Estimated by a model fitted to DFT

At the ML-HSE level, a germanium dopant on a boron site adjacent to an oxygen dopant on a nitrogen site in c-boron nitride shows a complex binding energy for Ge(B)⁺ + O(N)⁰ -> (Ge(B)-O(N))⁺ (energy released on pairing) of 1.38 eV.
At the estimated HSE level, the oxygen vacancy adjacent to nickel in an interstitial position in wurtzite zinc(II) oxide [P63mc, No. 186] shows a complex binding energy for Fermi energy at the valence band edge (energy released on pairing) of -1.7 eV.
At the ML-predicted HSE level, the tin vacancy adjacent to chromium in an interstitial position in α-stannous oxide [P4/nmm, No. 129] shows a complex binding energy for V(Sn)²⁻ + Cr(i)³⁺ -> (V(Sn)-Cr(i))⁺ (energy released on pairing) of 3.13 eV.
According to ML-predicted HSE, Ta on Ga's site next to Ta on Ga's site in zinc-blende GaAs [F-43m] has a complex binding energy for Ta(Ga)⁺ + Ta(Ga)²⁺ -> (Ta(Ga)-Ta(Ga))³⁺ (energy released on pairing) of -0.46 eV.
According to ML-HSE, a lithium dopant on a hafnium site adjacent to a tantalum dopant on a hafnium site in hafnia [Pca21, No. 29] has a complex binding energy for Li(Hf)⁰ + Ta(Hf)⁺ -> (Li(Hf)-Ta(Hf))⁺ (energy released on pairing) of 0.37 eV.
According to ML-predicted HSE, a calcium dopant on a carbon site adjacent to a manganese dopant on a silicon site in 4H-silicon carbide has a complex binding energy for Fermi energy at the conduction band edge (energy released on pairing) of -0.32 eV.
At the estimated HSE level, a gold dopant on a germanium site adjacent to a phosphorus dopant on a silicon site in zinc-blende SiGe [F-43m, No. 216] (an ordered alloy) shows a complex binding energy for Fermi energy at mid-gap (energy released on pairing) of 0.87 eV.
At the ML-predicted HSE level, a silicon dopant on a titanium site adjacent to potassium in an interstitial position in tetragonal STO shows a complex binding energy for Fermi level at the host's own trapped hole's level (energy released on pairing) of 0.1 eV.
According to ML-estimated HSE, Mg on Hf's site next to P on O's site in HfZrO4 [Pc] (an ordered alloy) has a complex binding energy for neutral defects (energy released on pairing) of 4.68 eV.
According to surrogate HSE, a silver dopant on a tungsten site adjacent to carbon in an interstitial position in 2H-tungsten diselenide has a complex binding energy for Ag(W)⁻ + C(i)⁺ -> (Ag(W)-C(i))⁰ (energy released on pairing) of 2.07 eV.
According to ML-estimated HSE, Ag on Al's site next to a vacancy of Al in wurtzite AlN [P63mc] has a complex binding energy for Ag(Al)²⁻ + V(Al)⁻ -> (Ag(Al)-V(Al))³⁻ (energy released on pairing) of -0.35 eV.
According to estimated HSE, a fluorine dopant on an oxygen site adjacent to copper in an interstitial position in C-type yttria has a complex binding energy for F(O)⁺ + Cu(i)⁺ -> (F(O)-Cu(i))²⁺ (energy released on pairing) of -0.15 eV.